Crystal	Space group	Theory	Phonon free energy at 600 K [meV atom⁻¹]
Cu2HgBaTe4	I-42m	ML-r2SCAN+rVV10	-257
tetragonal Na2GaAlSe4	I-4, no. 82	ML-r2SCAN+rVV10	-171
tetragonal NbCo20SiGe12	I4, no. 79	ML-r2SCAN	-122
hexagonal ScFe6Sn6	P6/mmm, no. 191	ML-r2SCAN	-160
NaLi3ZnTeO6	C2	ML-r2SCAN	-37
Li4ZrTe4	I-42m	ML-r2SCAN+rVV10	-180
rhombohedral AgSmS2	R-3m, no. 166	ML-r2SCAN+rVV10	-192
rhombohedral Ba2Hf7O16	R-3, no. 148	ML-r2SCAN	-59
tetragonal CsSn	I41/acd, no. 142	ML-r2SCAN	-309
tetragonal BYF	I-42m, no. 121	ML-r2SCAN	-105
monoclinic Ho2Ga7Ag7Te17	P21/c, no. 14	ML-r2SCAN+rVV10	-234
B6Te7	P21/m	ML-r2SCAN+rVV10	-89
tetragonal RbTcSe2O2	P-4c2, no. 116	ML-r2SCAN	-157
monoclinic Mg3Te2O	Cc, no. 9	ML-r2SCAN+rVV10	-135
monoclinic BiAl3O6	C2, no. 5	ML-r2SCAN	-16
triclinic Ba4HfV2O11	P-1, no. 2	ML-r2SCAN	-89
cubic Pr2CrBiO6	Fm-3m, no. 225	ML-r2SCAN+U	-85
orthorhombic Fr2PtBi2	Cmcm, no. 63	ML-r2SCAN+rVV10	-310
LiP3O8	C2/c	ML-r2SCAN	19
tetragonal CsRb2SiF7	P4/mbm, no. 127	ML-r2SCAN	-123
monoclinic Sr2NdSbO6	P21/c, no. 14	ML-r2SCAN	-80
monoclinic BiSb3S6	Cm, no. 8	ML-r2SCAN+rVV10	-177
cubic TiAuIn	F-43m, no. 216	ML-r2SCAN	-173
rhombohedral PdPt3Se8	R-3m, no. 166	ML-r2SCAN+rVV10	-158
Al7Cu6Se4O9	Cmmm	ML-r2SCAN	-68
Cu6Al2SnSe8	P-4m2	ML-r2SCAN	-175
trigonal PbGaIO6	P312, no. 149	ML-r2SCAN	-57
tetragonal ordered Mg0.25Cd0.75Se	I-42m, no. 121	ML-r2SCAN+rVV10	-200
hexagonal Sr6Sn2Ge	P-62m, no. 189	ML-r2SCAN	-246
monoclinic ordered Zr0.5Hf0.5S3	Pm, no. 6	ML-r2SCAN+rVV10	-108
rhombohedral Fe3Al7O13F	R3c, no. 161	ML-r2SCAN+U	2
monoclinic Ag2Pb2GeSe6	C2/m, no. 12	ML-r2SCAN	-246